Surrogate-model predictions

ML-r2SCAN+rVV10 run on monoclinic TaTe2(20-1) deposited on rhombohedral CrGeTe3(0001) (remark: this method failed a lab check) finished: work of separation W_sep = 0.29 J/m2